README: all listed values are machine-learned estimates of what the stated method would give and should not be cited as calculations or measurements. Some random noise has been added.

In surrogate r2SCAN+rVV10, the relaxed adhesion energy (work per area to split the interface, minimized over which surface keeps the impurity) associated with an overlayer of Ta(110) on rhombohedral trifluoride-type AlF3(01-12) with 4.2 atoms of S per square nanometre at the buried interface (remark: this method failed a lab check: a work of adhesion's change between two substrates) is 0.9 J/m².
Turning to an overlayer of TiN(001) on quartz-type SiO2(0001) with N at 0.46 monolayer coverage at the buried interface (remark: not checked against measurements), the surrogate r2SCAN relaxed separation work (lower of the values for leaving the impurity on the film or on the substrate) amounts to 0.0 J/m2.
For reference, the surrogate r2SCAN+rVV10 relaxed separation work for the TiN(001)/quartz-type SiO2(0001) interface after the addition of 1/3 ML of H (remark: this method failed a lab check: a work of adhesion's change between two substrates) is about 0.33 J/m².
In the case of the Pt(001)/rutile-type RuO2(101) stack with P at a dose of 1.0e15 cm^-2 between the layers (remark: this method has passed no lab check, and failed one on pairs that react), the relaxed work of separation (impurity left on the energetically preferred surface) from surrogate r2SCAN+rVV10 is 2.4 J/m2.
Based on surrogate r2SCAN, the film-substrate work of separation (including relaxation, with the impurity remaining on the surface where it is more stable) for the Cu(001)/C40-type TaSi2(0001) interface after the addition of Al at an areal density of 5.1 nm^-2 (remark: not checked against measurements) is estimated at about 3.0 J/m2.
With the surrogate r2SCAN functional, the work of separation after relaxation for the Co(0001)/BaO(001) (rock salt structure) stack with C at a dose of 1.3e15 cm^-2 between the layers (remark: not checked against measurements) works out to 1.25 J/m².
If surrogate r2SCAN is used for the Pt(001)/Pd2Si(11-21) (Fe2P structure) interface with 7.5e14 atoms/cm² of N (remark: not checked against measurements), the resulting relaxed work of separation is 1.73 J/m².
The table lists the surrogate r2SCAN relaxed interfacial work of separation for an interface holding 8.2 atoms/nm² of C between Cu(111) and Zr-ended ZrB2(0001) (aluminium diboride structure) (remark: not checked against measurements) as 3.35 J/m².
